Machine-learning estimates, not calculations

compound; symmetry; system; theory; remark; result
diamond cubic Si; Fd-3m, cubic; Ag–Al defect pair (Ag(Si)–Al(Si)); ML-predicted HSE06 hybrid DFT; shallow levels aren't counted; (+/0) donor level below the conduction band 1.03 eV
HfZrO4; Pc; P on Zr's site next to Sr on Hf's site, an ordered alloy; ML-HSE06 hybrid DFT; shallow levels aren't counted; (+/-) transition level below the conduction band 4.27 eV
fluorite CaF2; -; Ca–Se defect pair (Ca(F)–Se(F)); ML-predicted HSE06 hybrid DFT; shallow levels aren't counted; (3+/2+) triple donor level below the conduction band 6.28 eV
wurtzite ZnO; P63mc; C on O's site next to Fe on Zn's site; estimated HSE06 hybrid DFT; shallow levels aren't counted; (2+/+) double donor level below the conduction band 1.84 eV